Output of a DFT surrogate (not calculations)

## Ca2TiO4 (#62), gallium-for-titanium substitution (Ga_Ti)
ML-r2SCAN with HSE06 band edges results
remark: further charges may be stable
acceptor level (−1/0) above Ev: 1.87 eV

## amorphous Y67B33 oxide
ML-r2SCAN+rVV10 results
remark: a learned potential made the glass
elastic modulus (E): 102 GPa

## MgTiRuSn (F-43m), Ti migration by the vacancy mechanism, path: the easiest
ML-HSE06 on a learned potential's paths results
migration energy ΔEm: 1.36 eV

## scotlandite (lead sulfite)
ML-r2SCAN meta-GGA results
average electron effective mass: 0.75 m0

## I-4 ZnAl2Te4 (001) covered by P63/mmc Hf (10-11), coincidence cell 2
ML-r2SCAN+rVV10 results
remark: this method failed a lab check
W_sep: 2.12 J m⁻²

## V2ReO6 (#136)
ML-r2SCAN meta-GGA results
formation energy: -2.30 eV atom⁻¹

## C13H11BrN2O (#2)
ML-r2SCAN and r2SCAN+rVV10 results
static dielectric constant κ: 4.07

## lanthanum vanadate (#60)
ML-HSE06 hybrid DFT results
high-frequency relative permittivity: 4.04

## barium perchlorate (#70)
ML-DD-RSH-CAM with spin-orbit coupling results
predicted bandgap energy: 11.06 eV

## R-3m Bi2Te2Se (0001) on Fd-3m ZnGa2O4 (111)
ML-r2SCAN+rVV10 with HSE06 band edges results
valence band offset Ev(Bi2Te2Se) − Ev(ZnGa2O4): 0.83 eV

## palladium monocarbide (#194), (10-12) surface plane
ML-RPBE results
energy of oxygen adsorption with the revised Perdew–Burke–Ernzerhof (RPBE) functional: -0.08 eV

## AgNbO3/KTaO3 interface (substrate: Ba0.5Pb0.5TiO3(001))
an ML model of a dielectric-dependent hybrid + SOC results
remark: this method failed a lab check
valence band offset Ev(AgNbO3) − Ev(KTaO3): 0.88 eV

## KY3Te4 (P-3m1)
ML-r2SCAN+rVV10 results
incompressibility: 43.9 GPa

## ZrWSe4 (#10), (110) surface plane
ML-RPBE results
energy of nitrogen adsorption with the revised Perdew–Burke–Ernzerhof (RPBE) functional: 0.81 eV

## CaCoNi4 (#65), (100) surface plane
ML-r2SCAN meta-GGA results
surface formation energy: 1.84 J m⁻²

## Ti4Al4VGa3Fe12 (P4/nmm)
ML-r2SCAN meta-GGA results
incompressibility: 163 GPa